Machine-learning estimates for real and hypothetical materials (not simulated directly):

We ran ML-r2SCAN+rVV10 on bilayer NbPtSe4 (remark: this method failed a lab check) and found that its work of adhesion (Wad) is 0.360 J m-2.
When bilayer ZrOTe is calculated with ML-r2SCAN+rVV10 (remark: this method failed a lab check), the work of adhesion (Wad) is 0.313 J m-2.
When bilayer HgCdAsBr is calculated with ML-r2SCAN+rVV10 (remark: this method failed a lab check), the work of adhesion (Wad) is 0.356 J m-2.
When bilayer LiClO2 is calculated with ML-r2SCAN+rVV10 (remark: this method failed a lab check), the work of adhesion (Wad) is 0.285 J m-2.
When bilayer Nb3IrS8 is calculated with ML-r2SCAN+rVV10 (remark: this method failed a lab check), the work of adhesion (Wad) is 0.354 J m-2.
We ran ML-r2SCAN+rVV10 on bilayer TaSe2Br2 (remark: this method failed a lab check) and found that its work of adhesion (Wad) is 0.231 J m-2.
When bilayer WNCl3 is calculated with ML-r2SCAN+rVV10 (remark: this method failed a lab check), the work of adhesion (Wad) is 0.181 J m-2.
When bilayer CuC2NH2Br is calculated with ML-r2SCAN+rVV10 (remark: this method failed a lab check), the work of adhesion (Wad) is 0.269 J m-2.
We ran ML-r2SCAN+rVV10 on bilayer ZrTeS (remark: this method failed a lab check) and found that its work of adhesion (Wad) is 0.283 J m-2.
We ran ML-r2SCAN+rVV10 on bilayer Na2Pd(OH)6 (remark: this method failed a lab check) and found that its work of adhesion (Wad) is 0.602 J m-2.
We ran ML-r2SCAN+rVV10 on bilayer GeS (remark: this method failed a lab check) and found that its work of adhesion (Wad) is 0.461 J m-2.
When bilayer ZrS is calculated with ML-r2SCAN+rVV10 (remark: this method failed a lab check), the work of adhesion (Wad) is 0.480 J m-2.